Machine-learning estimates for materials that may not exist (not first-principles results):

ML-r²SCAN run on K2Ba4Ti6O17 (C2) finished: mean lattice thermal conductivity with one isotope of each element at 300 K by the Boltzmann equation in r2SCAN = 2.6 W/(m K)